Machine-learning estimates, not calculations

We ran surrogate HSE06 on one B atom in place of a host C atom in the first coordination shell of a single Re atom replacing Si in 3C-SiC and found that its association energy for B_C(0) + Re_Si(+2) → B_C–Re_Si(+2) is 2.06 eV.

We ran ML-predicted HSE06 on the Mg_Al-Zr_Al pair in rhombohedral LaAlO3 (space group R-3c) and found that its binding energy at E_F = the valence band's top is -0.05 eV.

When Zr replacing a Hf atom next to a H interstitial in monoclinic HfO2 (space group P21/c) is calculated with ML-predicted HSE06, the pair binding energy at total charge +1 is 0.01 eV.

We ran ML-estimated HSE06 on a complex of beryllium on the zinc site and an extra, interstitial cobalt atom in B4 ZnO and found that its binding energy (positive if they attract) (Be_Zn(0) + Co_i(+2) → Be_Zn–Co_i(+2)) is 0.54 eV.

When magnesium at a zirconium site next to a N_i interstitial in monoclinic ZrO2 (space group P21/c) is calculated with ML-HSE06, the reaction energy gain for Mg_Zr(-2) + N_i(-1) → Mg_Zr–N_i(-3) is -0.04 eV.

When the Ag_Si-Ge_Si pair in α-quartz SiO2 is calculated with ML-HSE06, the binding energy (positive if they attract) (Ag_Si(0) + Ge_Si(0) → Ag_Si–Ge_Si(0)) is 0.28 eV.

When Al on Ga's site next to Te on N's site in hexagonal GaN is calculated with ML-estimated HSE06, the binding energy with pair and constituents neutral is 0.04 eV.

We ran surrogate HSE06 on substitutional Re on the Ga sublattice beside Br on the As site in zinc-blende GaAs (space group F-43m) and found that its complex binding energy, Br_As(0) + Re_Ga(0) → Br_As–Re_Ga(0) is 0.89 eV.

We ran ML-predicted HSE06 on a complex of a single La atom replacing Zr and the P-on-Hf substitution at nearest-neighbour separation in Hf0.5Zr0.5O2 in hafnia's polar orthorhombic form, with Hf and Zr in alternate (001) planes and found that its binding energy (Fermi level at the host's own trapped hole's level) is 0.65 eV.

We ran ML-HSE06 on Cl on O's site next to interstitial Mn in anatase TiO2 (space group I41/amd) and found that its fixed-charge binding energy for Cl_O(+1) + Mn_i(+4) → Cl_O–Mn_i(+5) is -0.55 eV.

We ran surrogate HSE06 on the nearest-neighbour configuration of one Zr atom in place of a host Zn atom and the Li_i defect in zinc-blende ZnTe and found that its complex binding energy for total charge +1 is 0.22 eV.

When arsenic in place of one zinc atom next to an oxygen atom at an interstitial site in InGaZnO4 (space group P2/m) (an ordered alloy) is calculated with ML-predicted HSE06, the binding energy of the neutral pair is 1.55 eV.

We ran surrogate HSE06 on Nb occupying one W site as a nearest neighbour of a single In atom replacing W in 2H-WS2 (space group P63/mmc) and found that its binding energy (positive if they attract) (In_W(-1) + Nb_W(-1) → In_W–Nb_W(-2)) is -0.59 eV.

When interstitial Co next to interstitial Na in diamond cubic Si is calculated with ML-HSE06, the stabilization energy of the pair in Co_i(+1) + Na_i(+1) → Co_i–Na_i(+2) is -0.28 eV.

When Ca on B's site next to Sr on B's site in cubic BAs (space group F-43m) is calculated with ML-estimated HSE06, the binding energy evaluated at mid-gap is 0.43 eV.

When the K_i defect directly beside one S atom in place of a host N atom in beta-Si3N4 is calculated with ML-HSE06, the stabilization energy of the pair in S_N(-1) + K_i(-1) → S_N–K_i(-2) is 1.31 eV.

When substitutional Ca on the Al site in the first coordination shell of an interstitial Cl atom in zinc-blende AlAs is calculated with surrogate HSE06, the energy lowering upon pairing, Ca_Al(-1) + Cl_i(-1) → Ca_Al–Cl_i(-2) is 0.08 eV.